Surrogate-model predictions

wurtzite ZnO, complex of a Mg_Zn substitution and selenium at an oxygen site by ML-estimated HSE06 → binding energy associated with Mg_Zn(0) + Se_O(+1) → Mg_Zn–Se_O(+1) -0.12 eV
monoclinic ZrO2 (P21/c), Cu_Zr-F_i pair by ML-estimated HSE06 → complex binding energy for total charge -3 0.22 eV
zinc-blende GaAs (F-43m), Si_Ga-Ti_Ga complex by ML-estimated HSE06 → binding energy (positive if they attract) (between neutral defects) 0 eV
diamond cubic Si (Fd-3m), Fe atom at an interstitial site next to a H atom at an interstitial site by ML-predicted HSE06 → defect-pair binding energy for Fe_i(0) + H_i(+1) → Fe_i–H_i(+1) 0.71 eV
bixbyite In2O3, Be on In's site next to Sc on In's site by ML-estimated HSE06 → binding energy (positive if they attract) (between neutral defects) 0.18 eV
α-quartz SiO2, Ca on the Si sublattice with Ge substituting for Si as its nearest neighbour by ML-predicted HSE06 (remark: shallow levels aren't counted) → E(0/-1) − E_VBM 2.53 eV
monoclinic HfO2, Ag on Hf's site next to Ti on Hf's site by ML-HSE06 → binding energy with pair and constituents neutral 0.32 eV
crystalline InGaZnO4, with Ga and Zn ordered in rows, P_Ga-Na_i pair by ML-predicted HSE06 → binding energy (positive if they attract) (between neutral defects) 0.28 eV